Estimated by a model fitted to DFT

Calculations on As at an O site paired with B at a Zr site in monoclinic ZrO2 with surrogate HSE06 (remark: shallow levels aren't counted) yield a +6/+4 ionization level above the VBM of 0.84 eV. With estimated HSE06, we obtain for the B_Hf-Se_O pair in monoclinic HfO2 a complex binding energy, B_Hf(-1) + Se_O(0) → B_Hf–Se_O(-1) of 2.08 eV. With estimated HSE06, we obtain for the Al_Si-Ca_C complex in 4H-SiC [P63mc] a binding energy (positive if they attract) (Al_Si(-1) + Ca_C(+2) → Al_Si–Ca_C(+1)) of 1.55 eV. With estimated HSE06, we obtain for the +1 state of W on interstitial sites in Si (diamond-cubic) a migration barrier of 1.89 eV. With estimated HSE06, we obtain for substitutional carbon on the nitrogen sublattice next to a F_i interstitial in hexagonal GaN a pair binding energy (C_N(0) + F_i(0) → C_N–F_i(0)) of 1.78 eV. Calculations on C on O's site next to Cu on Al's site in θ-Al2O3 with ML-HSE06 yield a stabilization energy of the pair in C_O(+3) + Cu_Al(0) → C_O–Cu_Al(+3) of 4.54 eV. Calculations on a vacancy of Al next to interstitial N in wurtzite AlN with ML-estimated HSE06 (remark: shallow levels aren't counted) yield a +3/+2 ionization level above the VBM of 0.18 eV.